Q: What does ML-r²SCAN+rVV10 give for α-In$_2$Se$_3$ monolayer (tetrahedral In down) supported on Y(0001)?
A: The W$_{ad}$ (unrelaxed) is 5.78 J/m^2.

Task: estimate the ML-r²SCAN result for ZrO$_2$ covered by Sb$_3$Ta, interfacial oxygen 2 nm⁻² (remark: a learned potential made the glass).
Answer: W$_{sep}$ (unrelaxed) 1.43 J/m^2

Task: estimate the ML-r²SCAN+U+rVV10 result for a (2-1-12)-oriented surface of cadmium manganese iodide Cd$_2$MnI$_6$ in P-31m, no. 162.
Answer: valence band maximum below the vacuum level 6.32 eV

Q: What does ML-r²SCAN give for YPdNiSi2 in No. 119?
A: The free-carrier plasma frequency is 5.19 eV.